Q: What does ML-r²SCAN give for orthorhombic PbCr2O4 (Pnma, no. 62)?
A: The K_0 is 161 GPa.

Q: What does ML-PBEsol give for monoclinic LiV2N3 (C2/m, no. 12)?
A: The K_0 is 233 GPa.

Task: estimate the ML-r²SCAN result for Zn3In8GaAg4 (R-3c).
Answer: K_0 61 GPa

Task: estimate the ML-r²SCAN result for monoclinic Ge2Ac2P3 (C2/c, no. 15).
Answer: K_0 64 GPa

Task: estimate the ML-r²SCAN result for hexagonal Hf2Zr3AlGe13 (P-6, no. 174).
Answer: K_0 112 GPa

Task: estimate the ML-r2SCAN+U result for Cu11Ta12O36 (R-3m).
Answer: K_0 175 GPa

Task: estimate the ML-PBEsol result for Co2MgGa (R-3).
Answer: K_0 137 GPa

Task: estimate the ML-r2SCAN+rVV10 result for tetragonal Sr2AgAl7 (P4mm, no. 99).
Answer: K_0 63 GPa

Q: What does ML-r²SCAN give for tetragonal Ga3Fe15AgSn2 (P4/m, no. 83)?
A: The K_0 is 137 GPa.

Task: estimate the ML-r²SCAN result for monoclinic DyCd3Ga11Cu4 (Pm, no. 6).
Answer: K_0 80 GPa

Q: What does ML-r2SCAN+rVV10 give for trigonal Ba2Ni(CO3)3 (P-3c1, no. 165)?
A: The K_0 is 78 GPa.

Task: estimate the ML-r2SCAN+rVV10 result for tetragonal AgTa2Te4 (P4/mmm, no. 123).
Answer: K_0 64 GPa

Task: estimate the ML-r²SCAN result for orthorhombic Ti3Fe5Se6Br6 (Cmm2, no. 35).
Answer: K_0 17.8 GPa

Task: estimate the ML-r²SCAN result for rhombohedral Ti8C3N5 (R-3m, no. 166).
Answer: K_0 286 GPa

Task: estimate the ML-r²SCAN result for tetragonal Fe5CoY2 (P-4m2, no. 115).
Answer: K_0 104 GPa

Task: estimate the ML-r²SCAN result for cubic MgScRuIr (F-43m, no. 216).
Answer: K_0 158 GPa

Task: estimate the ML-r²SCAN result for Si12MoRu3 (P-1).
Answer: K_0 169 GPa

Task: estimate the ML-r2SCAN+U result for triclinic GdYSc2Cr4O12 (P-1, no. 2).
Answer: K_0 202 GPa

Task: estimate the ML-r²SCAN result for tetragonal Sr2Ni4AlGe3 (P-4m2, no. 115).
Answer: K_0 95 GPa

Q: What does ML-r²SCAN give for orthorhombic LiTm3O4 (Pnma, no. 62)?
A: The K_0 is 141 GPa.

Task: estimate the ML-r²SCAN result for monoclinic NaY6Sn2P7 (Pm, no. 6).
Answer: K_0 70 GPa

Q: What does ML-r²SCAN give for cubic ZrFeSn (F-43m, no. 216)?
A: The K_0 is 105 GPa.

Task: estimate the ML-r²SCAN result for YPd5Sn2 (Immm).
Answer: K_0 121 GPa

Q: What does ML-r²SCAN give for tetragonal ordered BaSe0.2S0.8 (I4/mmm, no. 139)?
A: The K_0 is 43.1 GPa.

Q: What does ML-PBEsol give for monoclinic Y(SeO4)F (C2/m, no. 12)?
A: The K_0 is 69 GPa.

Task: estimate the ML-r²SCAN result for monoclinic Sn2MnO (Cm, no. 8).
Answer: K_0 39.5 GPa

Task: estimate the ML-r²SCAN result for rhombohedral EuNbF6 (R-3m, no. 166).
Answer: K_0 45.6 GPa

Task: estimate the ML-r²SCAN result for triclinic Sr4La2Sc2Zn3NiTa4O24 (P-1, no. 2).
Answer: K_0 165 GPa

Task: estimate the ML-r2SCAN+rVV10 result for rhombohedral Ba8Cu3Rh (R-3m, no. 166).
Answer: K_0 11.4 GPa

Q: What does ML-r²SCAN give for hexagonal La2Co3Fe9Sb7 (P-6, no. 174)?
A: The K_0 is 92 GPa.

Task: estimate the ML-PBEsol result for TiMo2ScC2 (P63/mmc).
Answer: K_0 216 GPa

Q: What does ML-r²SCAN give for trigonal HfMg2V5Ag28Sb4 (P3m1, no. 156)?
A: The K_0 is 96 GPa.